A fitted model's guesses for real and hypothetical materials

## monoclinic Tl₂Si₂O₇(113) (C2/m)
ML-r²SCAN results
E_surf: 0.9 J/m²